Within ML-r2SCAN+rVV10, the MgAs$_4$(103) [P4$_1$2$_1$2]/CaS(100) [Fm$\bar{3}$m] interface (remark: this method failed a lab check) is found to have a W$_{sep}$ of 0.44 J/m2.
Within ML-r2SCAN+rVV10, the K$_3$Bi(0001) [P6$_3$/mmc]/Zn$_2$SiO$_4$(21$\bar{3}$1) [R$\bar{3}$] interface (remark: this method failed a lab check) is found to have a W$_{sep}$ of 1.28 J/m2.
Within ML-r2SCAN+rVV10, Fm-3m Al(100) on Pnma SnSe(100) (remark: this method failed a lab check) is found to have a W$_{sep}$ of 0.58 J/m2.
the Fe$_2$B(001) [I4/mcm]/MgSc$_2$S$_4$(100) [Fd$\bar{3}$m] interface was studied in ML-r2SCAN+rVV10 (remark: this method failed a lab check), where its W$_{sep}$ equals 1.67 J/m2.
Within ML-r2SCAN+rVV10, the SrTe(100) [Fm$\bar{3}$m]/MgSc$_2$S$_4$(110) [Fd$\bar{3}$m] interface (remark: this method failed a lab check) is found to have a W$_{sep}$ of 0.52 J/m2.
the NbIr$_3$(100) [Pm$\bar{3}$m]/BaSnO$_3$(100) [Pm$\bar{3}$m] interface was studied in ML-r2SCAN+rVV10 (remark: this method failed a lab check), where its W$_{sep}$ equals 3.32 J/m2.
the MgTe$_2$(100) [Pa$\bar{3}$]/Ta$_2$AlC(0001) [P6$_3$/mmc] interface, lattice match 2 was studied in ML-r2SCAN+rVV10 (remark: this method failed a lab check), where its W$_{sep}$ equals 2.70 J/m2.
Within ML-r2SCAN+rVV10, the Hf$_3$Te$_2$(001) [I4/mmm]/ZnGa$_2$O$_4$(110) [Fd$\bar{3}$m] interface, lattice match 2 (remark: this method failed a lab check) is found to have a W$_{sep}$ of 0.43 J/m2.
Within ML-r2SCAN+rVV10, the K(100) [Im$\bar{3}$m]/NdOBr(001) [P4/nmm] interface (remark: this method failed a lab check) is found to have a W$_{sep}$ of 0.17 J/m2.
the HfSe$_3$(001) [P2$_1$/m]/LiNdO$_2$(10$\bar{1}$4) [R$\bar{3}$m] interface was studied in ML-r2SCAN+rVV10 (remark: this method failed a lab check), where its W$_{sep}$ equals 0.40 J/m2.
the Cu(100) [Fm$\bar{3}$m]/ZnPdF$_6$(01$\bar{1}$2) [R$\bar{3}$] interface was studied in ML-r2SCAN+rVV10 (remark: this method failed a lab check), where its W$_{sep}$ equals 1.94 J/m2.
the LaGaO$_3$(100) [Pnma]/B$_6$As(01$\bar{1}$2) [R$\bar{3}$m] interface was studied in ML-r2SCAN+rVV10 (remark: this method failed a lab check), where its W$_{sep}$ equals 2.65 J/m2.